Neural-network predictions (not first-principles results)

ML-r2SCAN run on CuS2O7 [P6222] finished: shear modulus = 19.7 GPa
ML-r2SCAN run on La2Ir4Ge3Bi [P-4m2] finished: shear modulus = 49 GPa
ML-r2SCAN run on NbPdPtZn [C2] finished: shear modulus = 70 GPa
ML-r2SCAN+rVV10 run on Y5SiSe5 [C2/m] finished: shear modulus = 43.6 GPa
ML-r2SCAN run on Cs6Th2Mo3Cl26 [P-1] finished: shear modulus = 5.5 GPa
ML-r2SCAN+rVV10 run on CsH4F5 [I4/m] finished: shear modulus = 6.4 GPa
ML-r2SCAN run on K2PdSi5Se12 [I4/mcm] finished: shear modulus = 5.9 GPa
ML-r2SCAN+rVV10 run on In2Bi3SbAu4 [P-42m] finished: shear modulus = 14.3 GPa
ML-r2SCAN run on Ge2WB3 [Cmcm] finished: shear modulus = 125 GPa
ML-r2SCAN+U run on Mo2SnO6 [C2/m] finished: shear modulus = 99 GPa
ML-r2SCAN run on Sc10AlFe11Cu3Ni [P23] finished: shear modulus = 47.9 GPa
ML-r2SCAN run on AgS2O7 [P-1] finished: shear modulus = 9.9 GPa
ML-r2SCAN run on InNiAu [P2_1/m] finished: shear modulus = 32.2 GPa
ML-LDA run on Ta3InGaSe6 [C2/m] finished: shear modulus = 25.1 GPa
ML-r2SCAN+rVV10 run on Hf4Cr13Ni2Sn2 [Pm] finished: shear modulus = 74 GPa
ML-r2SCAN+rVV10 run on SrGeF6 [R-3m] finished: shear modulus = 33.0 GPa